# Estimates from a network trained on simulations for materials that may not exist (not first-principles results)

formula & symmetry & case & theory & remark & result \\
\hline
Zr9Nb2Zn13Ni2Ag2 & No. 63 & - & ML-DFT (r2SCAN) & - & plasma frequency 2.06 eV \\
ReO3-type FeF3 & No. 221 & - & ML-r2SCAN+U and HSE06 & - & static dielectric constant 7.8 \\
CaCuGe (11-28) surface & No. 194 & - & ML-DFT (r2SCAN) & - & surface energy 0.97 J/m2 \\
K4PuO5 & I4/m & - & ML-DFT (r2SCAN) & - & electron effective mass 18.6 m_e \\
Ti10SnBiN6 & I-4m2 & - & ML-DFT (r2SCAN) & - & plasma frequency 2.77 eV \\
Tm2AlSi2 (1-10) surface & No. 1 & - & ML-DFT (r2SCAN) & - & surface energy 1.32 J/m2 \\
Hf3Te3N2 & No. 63 & - & ML-TASK & - & predicted band gap 0.96 eV \\
PbSn3Bi4 & Pm-3m & (211) surface & ML-DFT (r2SCAN) & - & adsorption energy of H by r2SCAN 0.36 eV \\
PbNpF6 & C2/c & - & ML-hybrid DFT (HSE06) & - & predicted band gap 4.04 eV \\
Cr3Ga8Se13 & P-3m1 & - & ML-r2SCAN+rVV10 & - & predicted band gap 0.00 eV \\
Mg3AuAl & Pm-3m & Mg migration by the vacancy mechanism, path: the easiest & ML-r2SCAN on a learned potential's paths & - & migration barrier 0.50 eV \\
Li2PtF4 & No. 74 & - & ML-r2SCAN+U & - & hole mass 2.59 m_e \\
Cs2SrAs2O7 & C2/c & - & ML-DFT (r2SCAN) & - & shear modulus 18.4 GPa \\
Mn2TcGe6P4Pt11W & No. 71 & - & ML-DFT (r2SCAN) & - & plasma frequency 2.76 eV \\
amorphous Al40Si32Y28 oxynitride with 11% N & - & - & ML-DFT (r2SCAN) & a learned potential made the glass & static dielectric constant 10.1 \\
amorphous Fe48Co14Al9B29 & - & - & ML-DFT (r2SCAN) & a learned potential made the glass & density 6.80 g/cm³ \\